Values estimated by a neural network (not first-principles results)

Lu2Ti4O11 (lutetium titanium oxide) [C2/c], Nb_Ti defect by ML-hybrid DFT (HSE06) (remark: further charges may be stable) => transition level above valence band (0/-1) 4.60 eV
amorphous Sr0.7Zr0.3O1.3 on 4H-SiC by ML-r2SCAN with hybrid band edges (remark: a learned potential made the glass; this method failed a lab check) => electron barrier -0.22 eV